the monolayer bismuth telluride/arsenic(01-12) interface was studied in ML-r2SCAN+rVV10 with HSE06 band edges (remark: this method failed a lab check), where its Schottky barrier Φn equals -0.53 eV. Within ML-r2SCAN+rVV10 with HSE06 band edges, monolayer Sb2Te3 on Mo(110) (remark: this method failed a lab check) is found to have a Schottky barrier Φn of -0.27 eV.